Surrogate-model predictions

beta-Si3N4 [P63/m], Re_Si-Zr_Si pair by estimated HSE06 (remark: shallow levels aren't counted) => +2/+1 level relative to the VBM 0.92 eV
HfO2 [Pca21], substitutional titanium on the hafnium sublattice beside iron substituting for hafnium by ML-estimated HSE06 (remark: shallow levels aren't counted) => -2/-3 level, VBM-referenced 4.08 eV
cubic BAs [F-43m], V_B defect immediately neighbouring the W-on-B substitution by estimated HSE06 (remark: shallow levels aren't counted) => +2/+1 thermodynamic level (from VBM) 0.23 eV
bixbyite Sc2O3, F on O's site next to Nb on Sc's site by ML-predicted HSE06 (remark: shallow levels aren't counted) => -2/-3 level, VBM-referenced 5.68 eV
orthorhombic Si2N2O, B_Si-Co_i complex by ML-estimated HSE06 (remark: shallow levels aren't counted) => transition level for +1/0 relative to the VBM 2.24 eV
low quartz (SiO2), Fe at an interstitial site in the first coordination shell of substitutional Ga on the Si site by estimated HSE06 (remark: shallow levels aren't counted) => thermodynamic +1/0 level above the valence band 3 eV
bixbyite In2O3, Zn at an In site beside Ca at an In site by surrogate HSE06 (remark: shallow levels aren't counted) => transition level above valence band (+1/0) 0.61 eV
diamond-cubic Ge [Fd-3m], single Te atom replacing Ge in the first coordination shell of one Co atom in an interstitial position by estimated HSE06 (remark: shallow levels aren't counted) => +3/+2 thermodynamic level (from VBM) 0.45 eV
α-Al2O3, Zn_Al-Co_i complex by surrogate HSE06 (remark: shallow levels aren't counted) => ε(-1/-2) − E_V 7.51 eV
β-Ga2O3 [C2/m], nearest-neighbor pair of a Ni atom at an interstitial site and F replacing an O atom by estimated HSE06 (remark: shallow levels aren't counted) => ε(+2/+1) referenced to the valence band edge 2.71 eV
wurtzite AlN, substitutional Cl on the N site directly beside a single N vacancy by surrogate HSE06 (remark: shallow levels aren't counted) => transition level above valence band (-1/-2) 5.6 eV
m-ZrO2, Be interstitial beside a W_Zr substitution by estimated HSE06 (remark: shallow levels aren't counted) => +2/0 ionization level above the VBM 4.2 eV